Compound & Theory & Remark & Electron barrier [eV] \\
\hline
R3m NiS(02$\bar{2}$1)/P2$_{1}$/c Ag$_{2}$SiS$_{3}$(001) interface & ML-r2SCAN+rVV10 with HSE06 band edges & this method failed a lab check & 1.68 \\
Fm$\bar{3}$m TiN(100)/Cm ScAl$_{3}$N$_{4}$(010) [wurtzite (11-20)] interface & ML-r2SCAN+rVV10 with HSE06 band edges & this method failed a lab check & 2.01 \\
Pbam Ti9Se2(010) on Fm-3m Na2Se(111) & ML-r2SCAN+rVV10 with HSE06 band edges & this method failed a lab check & 0.41 \\
I4/mcm Co2B(101) on Pnma YScO3(001) & ML-r2SCAN+rVV10 with HSE06 band edges & this method failed a lab check & 3.10 \\
Fm$\bar{3}$m Ir(111)/Fm$\bar{3}$m LiI(100) interface & ML-r2SCAN+rVV10 with HSE06 band edges & this method failed a lab check & 2.81 \\
P6/mmm ThNi2(0001) on P212121 BaSiO3(001) & ML-r2SCAN+rVV10 with HSE06 band edges & this method failed a lab check & 2.34 \\
Pm$\bar{3}$m ScPt(110)/Fm$\bar{3}$m SrO(100) interface & ML-r2SCAN+rVV10 with HSE06 band edges & this method failed a lab check & 0.74 \\
Pnma Co$_{2}$Si(100)/Fm$\bar{3}$m LiI(100) interface & ML-r2SCAN+rVV10 with HSE06 band edges & this method failed a lab check & 2.46 \\
Im$\bar{3}$m Fe(100)/F$\bar{4}$3m CuI(100) interface & ML-r2SCAN+rVV10 with HSE06 band edges & this method failed a lab check & 1.77 \\
Pmmn TaNi$_{3}$(010)/P6$_{3}$22 CaTa$_{4}$O$_{11}$(11$\bar{2}$2) interface & ML-r2SCAN+rVV10 with HSE06 band edges & this method failed a lab check & 1.08 \\
I4/mcm Zr$_{2}$Ni(101)/R$\bar{3}$m SrCN$_{2}$(01$\bar{1}$2) interface & ML-r2SCAN+rVV10 with HSE06 band edges & this method failed a lab check & 1.19 \\
Pm-3m PrB6(111) on P-4m2 Si3Ge(110) [diamond structure (100)] & ML-r2SCAN+rVV10 with HSE06 band edges & this method failed a lab check; 4f levels left out & 0.43 \\
Fm-3m Ag(111) on F-43m AlAs(110) & ML-r2SCAN+rVV10 with HSE06 band edges & this method failed a lab check & 0.95 \\
Fd$\bar{3}$m Pd$_{13}$Te$_{3}$(100)/Fm$\bar{3}$m HfO$_{2}$(110) interface & ML-r2SCAN+rVV10 with HSE06 band edges & this method failed a lab check & 2.58 \\
Im-3m Mo(110) on R-3m B(01-12) & ML-r2SCAN+rVV10 with HSE06 band edges & this method failed a lab check & 1.24 \\
P63/mmc Ti2AlC(0001) on P21/m Bi2In4S9(001) & ML-r2SCAN+rVV10 with HSE06 band edges & this method failed a lab check & 0.30 \\